Estimates for ideal, clean interfaces

estimated r²SCAN+rVV10 run on CsBr(110) (Pm-3m) covered by ZnS(110) (F-43m) finished: interface separation energy = 0.29 J/m2
estimated r²SCAN+rVV10 run on Ho(0001) (P63/mmc) covered by TbMg(111) (Pm-3m) finished: interface separation energy = 2.04 J/m2
estimated r²SCAN+rVV10 run on CuZn(110)/Ti-terminated Ti5Si3(10−11) stack (remark: this method has passed no lab check, and failed one on pairs that react) finished: work of interfacial separation per unit area = 3.08 J/m2
estimated r²SCAN+rVV10 run on Rb2Se(111) (Fm-3m) covered by NbN(10-10) (P-6m2) (remark: this method failed a lab check: work of separation) finished: interface separation energy = 0.4 J/m2
estimated r²SCAN+rVV10 run on Re(0001) on Ga2O3(100) (β-gallia structure) (remark: this method failed a lab check: a work of adhesion's change between two substrates) finished: work of interfacial separation per unit area = 1.1 J/m2
estimated r²SCAN+rVV10 run on P4/mmm CuAu(101) on P-421c Pd4Se(100) finished: interface separation energy = 2.99 J/m2
estimated r²SCAN+rVV10 run on PdAs2(110) (Pa-3) covered by Ag(100) (Fm-3m) finished: interface separation energy = 1.59 J/m2
estimated r²SCAN+rVV10 run on Ccce AuSn4(010) on P42/mnm IrO2(100) finished: interface separation energy = 1.99 J/m2
estimated r²SCAN+rVV10 run on Pb(001)/NbB(111) stack (remark: this method has passed no lab check, and failed one on pairs that react) finished: work of interfacial separation per unit area = 1.8 J/m2
estimated r²SCAN+rVV10 run on Ru(10-10) (P63/mmc) covered by ThIr5(10-10) (P6/mmm) finished: interface separation energy = 5.76 J/m2
estimated r²SCAN+rVV10 run on AgBr(100) (Fm-3m) covered by FeCo(110) (Pm-3m) (remark: this method failed a lab check: work of separation) finished: interface separation energy = 1.28 J/m2
estimated r²SCAN+rVV10 run on I41/a BaMoO4(001) on P-42m AgIn5Se8(001) finished: interface separation energy = 0.4 J/m2
estimated r²SCAN+rVV10 run on TaN(10-11) (P-62m) covered by YAg(100) (Pm-3m) finished: interface separation energy = 3.18 J/m2
estimated r²SCAN+rVV10 run on NiTe2(0001) (P-3m1) covered by Ir(100) (Fm-3m) finished: interface separation energy = 2.71 J/m2
estimated r²SCAN+rVV10 run on Pt(111) on HfSiO4(100) (zircon structure) (remark: this method failed a lab check: a work of adhesion's change between two substrates) finished: work of interfacial separation per unit area = 1.03 J/m2
estimated r²SCAN+rVV10 run on Sr2Si(100) (Pnma) covered by W(100) (Im-3m) (remark: this method failed a lab check: work of separation) finished: interface separation energy = 1.5 J/m2